{"formula": "Ca5Cu4Pt4", "sg": "I4/m", "xc": "ML-r²SCAN", "plasma energy [eV]": 3.3}
{"formula": "Nb5N6(0001) (P63/mcm)/InAs(111)A (F-43m) stack", "xc": "ML-r2SCAN+rVV10 with HSE06 band edges", "remark": "this method failed a lab check", "electron Schottky barrier [eV]": -0.5}
{"formula": "AgAl3(SO4)2(OH)6", "sg": "R-3m", "case": "at 300 K", "xc": "ML-r2SCAN+U", "isotope-pure lattice thermal conductivity (LTC) [W/m·K]": 2.6}
{"formula": "LaNiCuGaSn", "sg": "P4/nmm", "xc": "ML-r²SCAN", "formation energy from the elements [eV atom⁻¹]": -0.5}
{"formula": "MoSi2N4 monolayer/TiS2", "xc": "ML-r2SCAN+rVV10 with HSE06 band edges", "remark": "this method failed a lab check", "electron Schottky barrier [eV]": 1.9}
{"formula": "KIrSb4", "sg": "Pnma", "case": "(101)-oriented surface", "xc": "ML-r²SCAN", "γ_surf [J/m²]": 0.5}
{"formula": "GaSe monolayer/VS2", "xc": "ML-r2SCAN+rVV10 with HSE06 band edges", "remark": "this method failed a lab check", "electron Schottky barrier [eV]": 2.1}
{"formula": "NaH(100) (Fm-3m)/MgI2(0001) (P-3m1) heterojunction", "xc": "ML-r2SCAN+rVV10 with HSE06 band edges", "VBO (NaH relative to MgI2) [eV]": 1.8}
{"formula": "SO2", "sg": "C2/c", "case": "(010)-oriented surface, from the bulk band edges", "xc": "ML-r2SCAN+rVV10", "ionisation energy [eV]": 7.7}
{"formula": "MoNiRh2", "sg": "Pmmn", "xc": "ML-r²SCAN", "electron-phonon resistivity at 300 K [μΩ-cm]": 30}
{"formula": "BaCa3TiAs4", "sg": "P-43n", "xc": "ML-r²SCAN", "static dielectric constant": 16}
{"formula": "Sr2ZnSeO6", "sg": "R-3", "xc": "ML-HSE06", "static dielectric constant": 18}
{"formula": "AlSb/Al0.3125Ga0.6875As0.6875Sb0.3125 interface, strained to AlAs0.25Sb0.75 (001)", "xc": "ML-HSE06 + SOC", "remark": "this method failed a lab check", "VBO (AlSb relative to Al0.3125Ga0.6875As0.6875Sb0.3125) [eV]": 0.0}
{"formula": "amorphous GeTeSe (atomic ratio Ge:Te:Se = 36:33:31)", "xc": "ML-r²SCAN", "remark": "a learned potential made the glass", "static dielectric constant ε_0": 17}
{"formula": "InAlTe3", "sg": "Cc", "case": "Mg_Al center", "xc": "ML-r2SCAN+rVV10 with HSE06 band edges", "remark": "further charges may be stable", "(0/1−) defect level above the top of the valence band [eV]": 0.1}
{"formula": "Rb4Y3As2O6F11", "sg": "P-1", "xc": "ML-r²SCAN", "electron effective mass [m0]": 0.7}
{"formula": "Si2NiPSe11", "sg": "C2/c", "xc": "ML-r2SCAN, quasi-harmonic to first order", "direction-averaged linear expansion coefficient α_L(300 K) computed with the r2SCAN functional [10⁻⁶/K]": 17}
{"formula": "Sr2AlGeAs", "sg": "P21/m", "xc": "ML-r2SCAN+rVV10", "electron effective mass [m0]": 0.4}
{"formula": "amorphous Si25.9Ge6.1B1.7O66.4", "xc": "ML-r2SCAN with HSE06's shift", "remark": "a learned potential made the glass; this method failed a lab check", "estimated optical band gap E_g from the Tauc plot [eV]": 6.3}
{"formula": "BaLa2Tb6Cd3O16", "sg": "P-3m1", "xc": "ML-HSE06", "electronic contribution to the dielectric constant": 4.0}
{"formula": "NaBa3PS3Br4", "sg": "P63", "xc": "ML-HSE06", "estimated electronic band gap [eV]": 3.6}
{"formula": "ScRh2Si", "sg": "P63/mmc", "case": "(10-13)-oriented surface", "xc": "ML-r²SCAN", "γ_surf [J/m²]": 1.9}
{"formula": "CsSbO2", "sg": "P21/c", "case": "V_O× center, O-rich", "xc": "ML-r2SCAN+rVV10", "formation energy [eV]": 3.6}
{"formula": "Ba2ZnSbN", "sg": "P21/m", "case": "(100)-oriented surface, from the bulk band edges", "xc": "ML-r2SCAN+rVV10", "ionisation energy [eV]": 2.1}
{"formula": "MgFe2(CO3)4", "sg": "C2/m", "case": "at 300 K", "xc": "ML-r2SCAN+U", "isotope-pure lattice thermal conductivity (LTC) [W/m·K]": 6}
{"formula": "Ba2Rh3IrSn4", "sg": "P-4m2", "xc": "ML-r²SCAN", "shear modulus of elasticity [GPa]": 29}
{"formula": "MgBe2Al4P6", "sg": "P1", "case": "(001)-oriented surface", "xc": "ML-r2SCAN+rVV10", "γ_surf [J/m²]": 1.1}
{"formula": "Y2VIr4Si3", "sg": "P-4m2", "xc": "ML-r²SCAN", "plasma energy [eV]": 2.4}
{"formula": "AlxGa1−xAs (x = 0.25)/AlxGa1−xAs (x = 0.6875) interface, strained to InP (001)", "xc": "ML-HSE06 + SOC", "remark": "this method failed a lab check", "CBO (Al0.6875Ga0.3125As relative to Al0.25Ga0.75As) [eV]": 0.3}
{"formula": "In0.625Ga0.375As0.0625P0.9375/In0.125Al0.875As0.8125P0.1875 interface, strained to GaAs (001)", "xc": "ML-HSE06 + SOC", "remark": "this method failed a lab check", "CBO (In0.125Al0.875As0.8125P0.1875 relative to In0.625Ga0.375As0.0625P0.9375) [eV]": 0.1}
{"formula": "SiGe(001)/Ta3B4 interface", "xc": "ML-r2SCAN with HSE06 band edges", "remark": "this method failed a lab check", "electron Schottky barrier [eV]": 0.7}
{"formula": "AgLi2AsO4", "sg": "Pmn21", "case": "(110)-oriented surface", "xc": "ML-r²SCAN", "ionisation energy [eV]": 5.6}